Neither calculated nor measured, every value below is a machine-learned model's estimate of what the named method would find. Some random noise has been added.

The surrogate HSE06 result for the neutral-pair binding energy (positive when the pair is more stable than its separate neutral parts) of the first-neighbour pair formed by substitutional Ag on the Si site and a single B atom replacing Ge in SiGe is 0.2 eV.
Estimated sequential binding energy (energy with which the preformed neutral cluster holds one further neutral interstitial) for the Pd_i defect held at a vacancy whose nearest neighbours include three Sb in Si (surrogate HSE06): 2.03 eV.
The value we adopt for the surrogate HSE06 defect binding energy (pair and separate parts all uncharged, positive means bound) of Cd on the Ge sublattice and interstitial Pd side by side in SiGe, ordered as zinc blende (the real alloy is random) is 1.7 eV.
The predicted defect-defect binding energy for a single vanadium interstitial as a nearest neighbour of Br at a site normally held by Si in silicon (remark: all defects neutral), using surrogate HSE06, is 1.75 eV.
The binding energy (energy released when two neutral defects form a neutral pair) obtained with surrogate HSE06 for the Na_i defect in the first coordination shell of a single Co interstitial in SiGe (F-43m) is 1.2 eV.
The binding energy (neutral pair relative to its separate neutral parts, positive if bound) for the nearest-neighbour configuration of one Ca atom in place of a host Si atom and an extra Na atom between lattice sites in silicon, according to surrogate HSE06, is 2.0 eV.
In this work, the trap binding energy (last interstitial only, all species neutral, positive if trapped) for one B atom in an interstitial position attached to a vacancy decorated with three Se on adjacent substitutional sites in silicon at the surrogate HSE06 level is about 1.3 eV.
For an extra Na atom between lattice sites attached to the vacancy-dopant cluster As2V in Si, we find the surrogate HSE06 trap binding energy (last interstitial only, all species neutral, positive if trapped) to be 2.4 eV.
